Surrogate-model predictions

surrogate r²SCAN+rVV10 gives monoclinic V$_{2}$Se$_{9}$(110)/orthorhombic CaZrO$_{3}$(010) a work of separation of 0.8 J/m².
surrogate r²SCAN+rVV10 gives Hf(0001)/rutile-structured TiO$_{2}$(100) (remark: this method failed a lab check: a work of adhesion's change between two substrates) a work of separation of 2.8 J/m².
surrogate r²SCAN+rVV10 gives tetragonal barium trisulfide (100) with an orthorhombic Ag2BaSnSe4(010) overlayer a work of separation of 0.5 J/m².
surrogate r²SCAN+rVV10 gives P42/mnm GeO2(110) on F-43m NbRuSb(110) a work of separation of 1.9 J/m².
surrogate r²SCAN+rVV10 predicts that Rh(001)/YSi(010) (remark: this method has passed no lab check, and failed one on pairs that react) has a work of separation of 3.7 J/m².
surrogate r²SCAN+rVV10 gives Pm-3m LaSn3(110) on Pnma Sb2S3(100) (remark: this method failed a lab check: work of separation) a work of separation of 0.8 J/m².
surrogate r²SCAN+rVV10 predicts that cubic Ti$_{3}$InN(100)/cubic InSb(100) (remark: this method failed a lab check: work of separation) has a work of separation of 2.1 J/m².
surrogate r²SCAN+rVV10 predicts that Pm-3m YZn(111) on P63/mcm Y5Ge3(0001) has a work of separation of 2.5 J/m².
surrogate r²SCAN+rVV10 gives Mo(110)/O-ended PtCoO$_{2}$(01$\bar{1}$1) (remark: this method has passed no lab check, and failed one on pairs that react) a work of separation of 3.8 J/m².
surrogate r²SCAN+rVV10 predicts that orthorhombic TiGe$_{2}$(111)/tetragonal YSi$_{2}$(101) has a work of separation of 2.1 J/m².
surrogate r²SCAN+rVV10 predicts that P42/nmc Nb4O5(100) on Fm-3m CeO2(110) (remark: this method failed a lab check: work of separation) has a work of separation of 2.7 J/m².
surrogate r²SCAN+rVV10 predicts that Ccce AuSn4(001) on R-3m Th3N4(0001) (remark: this method failed a lab check: work of separation) has a work of separation of 1 J/m².
surrogate r²SCAN+rVV10 gives hexagonal SrAg$_{5}$(0001)/rhombohedral Zr$_{3}$O(0001) a work of separation of 3 J/m².
surrogate r²SCAN+rVV10 gives cubic Au(100)/rhombohedral BaTiO$_{3}$(11$\bar{2}$0) (remark: this method failed a lab check: work of separation) a work of separation of 0.8 J/m².
surrogate r²SCAN+rVV10 gives orthorhombic Ni$_{3}$B(001)/tetragonal CoPt(001) a work of separation of 4.7 J/m².
surrogate r²SCAN+rVV10 predicts that hexagonal Pt$_{2}$B(10$\bar{1}$0)/cubic SrS(100) (remark: this method failed a lab check: work of separation) has a work of separation of 1.1 J/m².
surrogate r²SCAN+rVV10 predicts that Tl(0001) on Ta2O5(100) (B-type pentoxide structure) (remark: this method failed a lab check: a work of adhesion's change between two substrates) has a work of separation of 0.5 J/m².
surrogate r²SCAN+rVV10 gives hexagonal PbI$_{2}$(0001) [4H polytype]/cubic NaCl(100) a work of separation of 0.2 J/m².
surrogate r²SCAN+rVV10 gives Fm-3m K2Pt(111) on R-3 Te4O9(0001) a work of separation of 1 J/m².
surrogate r²SCAN+rVV10 predicts that Hf(0001)/NiGe(210) (remark: this method has passed no lab check, and failed one on pairs that react) has a work of separation of 3.4 J/m².
surrogate r²SCAN+rVV10 gives cubic Co$_{2}$MnSn(110)/rhombohedral Cs$_{2}$O(10$\bar{1}$4) (remark: this method failed a lab check: work of separation) a work of separation of 0.9 J/m².
surrogate r²SCAN+rVV10 predicts that cubic RuAl(111)/cubic HoMg(100) has a work of separation of 4.1 J/m².
surrogate r²SCAN+rVV10 predicts that P4132 Ta3Al2C(100) on Im-3m Ra(100) has a work of separation of 1.7 J/m².
surrogate r²SCAN+rVV10 gives hexagonal ThIr$_{5}$(10$\bar{1}$0)/tetragonal Sr$_{2}$ZnN$_{2}$(001) (remark: this method failed a lab check: work of separation) a work of separation of 1.8 J/m².
surrogate r²SCAN+rVV10 predicts that cubic PbTiO$_{3}$(100)/rhombohedral CdCN$_{2}$(01$\bar{1}$2) has a work of separation of 0.9 J/m².
surrogate r²SCAN+rVV10 predicts that hexagonal Pt$_{2}$Si$_{3}$(10$\bar{1}$0)/orthorhombic Cu$_{2}$CdGeS$_{4}$(010) (remark: this method failed a lab check: work of separation) has a work of separation of 0.8 J/m².
surrogate r²SCAN+rVV10 gives rhombohedral Pd$_{20}$Te$_{7}$(01$\bar{1}$2)/rhombohedral NaYS$_{2}$(10$\bar{1}$4) (remark: this method failed a lab check: work of separation) a work of separation of 1 J/m².
surrogate r²SCAN+rVV10 gives Ibam V6Si5(010) on P63mc Ru7B3(10-10) a work of separation of 5.5 J/m².
surrogate r²SCAN+rVV10 gives hexagonal AlTi$_{4}$N$_{3}$(0001)/cubic Cs(111) a work of separation of 1 J/m².
surrogate r²SCAN+rVV10 predicts that rhombohedral Ba$_{2}$PCl(10$\bar{1}$4)/cubic GaP(110) has a work of separation of 0.8 J/m².
surrogate r²SCAN+rVV10 gives cubic ScPd$_{3}$(100)/tetragonal SnF$_{4}$(001) (remark: this method failed a lab check: work of separation) a work of separation of 2.3 J/m².
surrogate r²SCAN+rVV10 gives Al(111) on MgWO4(−111) (wolframite structure) (remark: this method failed a lab check: a work of adhesion's change between two substrates) a work of separation of 0.9 J/m².